Read every value below as a machine-learned estimate of what the stated method would give, not as a calculation or measurement. Some random noise has been added.

Within the ML-predicted r2SCAN approximation, the minimum segregation energy (interface minus semiconductor interior, at the most favourable site) for the Mn_i defect located at the Si(001)/a-Al$_{0.6}$Ti$_{0.4}$O$_{1.7}$ boundary (remark: an idealized interface; a learned potential made the glass) takes the value 0.4 eV.
This section concerns an extra Mo atom between lattice sites at the boundary between Si(001) and a film of YPb$_2$ (remark: an idealized interface), whose segregation energy (final minus initial energy as the dopant leaves the semiconductor interior for the best interface site) in ML-predicted r2SCAN is about -2.5 eV.
According to ML-predicted HSE06, the binding energy for neutral defects (isolated defects minus complex) for a nitrogen interstitial next to a nitrogen interstitial in diamond-cubic germanium equals 1.8 eV.
Next is an interface holding an amount of Mg equivalent to 0.82 ML between Li(110) and Si$_3$N$_4$(0001) (α-silicon nitride structure) (remark: not checked against measurements), where ML-predicted r2SCAN puts the relaxed interfacial work of separation at 1.1 J/m².
